Estimates, from a fitted model

For each compound: ML-estimated bandgap [eV]; ML-estimated dielectric constant; ML-estimated Debye temperature θ_D [K]; ML-estimated Young's modulus [GPa]
Cu₀.₆Ag₁.₄BO₃ 1.9 9 264 55
Ba2FeOsO6 1.0 25 391 178
NaY(BrO₃)₄ 5.2 8 268 41.2
Mn2SbBr3Cl4 3.2 9 159 22.2
MgGaRh₀.₂La₀.₈O₄ 3.2 17 489 171
Nb2AgBiSe2O11 2.8 39 317 92
Mg₂O(SeO₄) 5.4 7.0 510 118
Rb2Se3Si 2.7 7.0 146 18.3
ZnCu₁.₉₁Si₀.₆₄Ag₀.₀₄Ge₀.₃₇Se₄ 1.8 11 266 74
SmBeGa₃S₇ 3.2 12 312 73
orthorhombic AuK₀.₉₅O₂Rb₀.₀₅ (Pmmm) 1.8 8 249 68
Pr₂SrAl₂O₇ 5.2 19 570 254
EuSc₀.₂Cr₀.₈O₃ 1.9 19 483 217
La₄TiO₈ 3.8 30 400 154
HfAgBiTe₀.₆S₃.₄ 1.0 59 198 55
RbTmCrIO3 2.6 10 257 74
monoclinic Sr₂Cu₀.₁Ba₀.₉SeO₆ (C2/m) 2.9 12 348 100
AgFS 2.3 9 179 28.2
trigonal CoZnSe₂ (P3̄m1) 1.6 11 229 58
monoclinic NaYSiS₄ (P2₁/c) 3.6 11 294 48.1
NaInW₂O₆ 1.1 16 400 179
Nd₃Nb₀.₀₃W₀.₉₇Cl₃O₆ 3.6 18 340 127
Ag₄P₂Br₃ 2.0 12 148 30.1
TaNaS₂O₇ 4.2 13 311 55
K₂Gd₂Sb₂S₉ 2.0 16 217 37.8
Br2Pb0.5Sn0.5 3.2 34 119 19.6
RbGaSnS₄ 2.9 8 199 29.0
SrAu2F8 3.5 4.4 165 24.1
rubidium hexabromoplatinate (Rb₂PtBr₆) 1.8 6.5 124 17.8
Cs8NdPb2Br15 3.7 9 110 15.1
Nd₀.₈Eu₀.₂NO₄ 3.9 9 333 66
CsPb₀.₄Sn₀.₆I₃ 1.3 27 115 19.2